| compound | method | remark | result |
|---|---|---|---|
| orthorhombic perovskite sodium iron trifluoride | ML-r2SCAN+U, with HSE06's ε∞ | - | static dielectric constant 8 |
| amorphous Si94La6 oxynitride with 86% N | ML-r2SCAN+rVV10 | a learned potential made the glass | Young's modulus 217 GPa |